Estimates from a network trained on simulations for materials that may not exist (not simulated directly).

With an ML model of the study of a defect (r2SCAN, against HSE06's band edges), we obtain for interstitial chlorine (Cl_i) in Ge1 Li1 Mg2 Se4 (I-42m, No. 121) (remark: further charges may be stable) a ΔEf of the defect at midgap under optimal growth conditions for its formation of 1.34 eV.

With ML-r2SCAN with HSE06 band edges, we obtain for an aluminum-for-zinc substitution (Al_Zn) in F8 Mg2 Sn1 Zn1 (Cmmm, No. 65) (at the defect's most favorable μ limit) (remark: further charges may be stable) a formation energy ΔEf with the Fermi level at the center of the bandgap of 0.85 eV.

Calculations on a fluorine-for-oxygen substitution (F_O) in La2 O6 Pt1 Zn1 (P2_1/c, No. 14) (at the defect's most favorable μ limit) with ML-r2SCAN with HSE06 band edges (remark: further charges may be stable) yield a formation energy ΔEf with the Fermi level at the center of the bandgap of 1.48 eV.

Calculations on a zinc monovacancy (V_Zn) in Ca1 Cs2 S4 Zn2 (C2/m, No. 12) (at the defect's most favorable μ limit) with ML-r2SCAN+rVV10 with HSE06 band edges (remark: further charges may be stable) yield a formation energy ΔEf with the Fermi level at the center of the bandgap of 0.23 eV.

Calculations on an oxygen monovacancy (V_O) in Ba2 Ca1 O8 P2 (C2/m, No. 12) (at the defect's most favorable μ limit) with ML-r2SCAN with HSE06 band edges (remark: further charges may be stable) yield a formation energy ΔEf with the Fermi level at the center of the bandgap of 0.99 eV.

With ML-r2SCAN+rVV10 with HSE06 band edges, we obtain for an oxygen-for-selenium substitution (O_Se) in Ac1 As1 Cd1 Se1 (Pmmn, No. 59) (at the defect's most favorable μ limit) (remark: further charges may be stable) a formation energy ΔEf with the Fermi level at the center of the bandgap of 1.40 eV.

With an ML model of the study of a defect (r2SCAN, against HSE06's band edges), we obtain for interstitial Zn in CoAs3 (Im-3) (remark: further charges may be stable) a ΔEf of the defect at midgap under optimal growth conditions for its formation of 2.07 eV.

Calculations on a silicon-for-aluminum substitution (Si_Al) in ordered Ga0.5Al1.5O3 (P-1, No. 2) (at the defect's most favorable μ limit) with ML-r2SCAN with HSE06 band edges (remark: further charges may be stable) yield a formation energy ΔEf with the Fermi level at the center of the bandgap of -0.24 eV.

With ML-r2SCAN with HSE06 band edges, we obtain for an oxygen monovacancy (V_O) in Al1 La3 O6 (R-3, No. 148) (at the defect's most favorable μ limit) (remark: further charges may be stable) a formation energy ΔEf with the Fermi level at the center of the bandgap of -1.08 eV.

With ML-r2SCAN with HSE06 band edges, we obtain for a carbon-for-arsenic substitution (C_As) in As2 La1 (Cc, No. 9) (at the defect's most favorable μ limit) (remark: further charges may be stable) a formation energy ΔEf with the Fermi level at the center of the bandgap of 3.56 eV.

Calculations on a silver-for-zinc substitution (Ag_Zn) in S2 Te1 Zn3 (Cc, No. 9) with an ML model of the study of a defect (r2SCAN, against HSE06's band edges) (remark: further charges may be stable) yield a ΔEf of the defect at midgap under optimal growth conditions for its formation of 0.29 eV.

Calculations on Sb on Ni's site in Ni2FeSbO6 (R3) (in the growth that favours it most) with ML-r2SCAN with HSE06 band edges (remark: further charges may be stable) yield a formation energy ΔEf with the Fermi level at the center of the bandgap of 0.82 eV.